Every entry in this file is a machine-learned estimate of what the listed functional would return, not a calculated or measured result. Some random noise has been added.

The table lists the surrogate hybrid DFT (HSE06) association energy for neutral pair from neutral constituents (isolated defects minus complex) for a defect pair of a substitutional vanadium dopant and the molybdenum interstitial in diamond cubic Si (Fd-3m, cubic) as about 1.88 eV.
For the dopant segregation energy (positive if the dopant prefers the semiconductor interior to every interface site) for a single F interstitial sitting between the WP$_{2}$ (relaxed from COD 1537273) film and the Si(111) surface (remark: an idealized interface), the surrogate DFT (r2SCAN) value is -2.3 eV.
System: H on Ge's site next to interstitial Sc in zinc-blende SiGe (F-43m, an ordered alloy); functional: surrogate hybrid DFT (HSE06); E$_{bind}$ (isolated defects minus complex) for neutral pair from neutral constituents: about 2.79 eV.
For Ti$_{5}$Si$_{3}$(10-10) (Mn5Si3 type) covered first with Cl at 0.80 monolayer coverage and then with Ag(111) (remark: this method has passed no lab check, and failed one on pairs that react), we find the surrogate r2SCAN+rVV10 relaxed separation work to be about 0.9 J m⁻².
Turning to a single Cu interstitial at the interface that Si(111) forms with Y$_{3}$Ge$_{5}$ (remark: an idealized interface), the surrogate DFT (r2SCAN) dopant segregation energy (best interface site relative to the semiconductor interior, negative if the interface is preferred) amounts to -1.04 eV.
In the case of a layer of Sn(100) on a substrate of Pd$_{2}$Si(11-21) (Fe2P type) with 12.2 N atoms per square nanometre sandwiched between them (remark: not checked against measurements), the relaxed separation work (lower of the values for leaving the impurity on the film or on the substrate) from surrogate DFT (r2SCAN) is 0.66 J m⁻².
